Estimates for ideal, clean interfaces

When an orthorhombic WTe2(001)/tetragonal W2B(211) junction is calculated with ML-predicted r2SCAN+rVV10, the work of separation W_sep is 1.26 J m⁻².

We ran ML-predicted r2SCAN+rVV10 on a cubic CdTe(110)/cubic SnTe(110) junction and found that its work of separation W_sep is 0.59 J m⁻².

We ran ML-predicted r2SCAN+rVV10 on a cubic GeTe(100)/tetragonal AgLaOS(102) junction and found that its work of separation W_sep is 0.95 J m⁻².

We ran ML-predicted r2SCAN+rVV10 on a β-Ta2N(0001)/cubic Cu3Au(111) junction and found that its work of separation W_sep is 4.24 J m⁻².

We ran ML-predicted r2SCAN+rVV10 on Im-3m Nb(110) on R-3m RbDyO2(10-11) (remark: this method failed a lab check: work of separation) and found that its work of separation W_sep is 1.27 J m⁻².

When a rhombohedral Ga2O3(01-12)/tetragonal CaMoO4(001) junction is calculated with ML-predicted r2SCAN+rVV10, the work of separation W_sep is 1.61 J m⁻².

When a tetragonal TiGa3(001)/cubic LaZn(100) junction is calculated with ML-predicted r2SCAN+rVV10, the work of separation W_sep is 2.59 J m⁻².

We ran ML-predicted r2SCAN+rVV10 on a cubic Mg3NF3(100)/orthorhombic Rb2P3(001) junction and found that its work of separation W_sep is 0.36 J m⁻².